monoclinic PtAuBi3 (space group C2/m, No. 12) / ML-DFT (r2SCAN) / cohesive energy per atom 3.3 eV per atom
monoclinic Ti2Ga2O (space group Cm, No. 8) / ML-DFT (r2SCAN) / cohesive energy per atom 4.9 eV per atom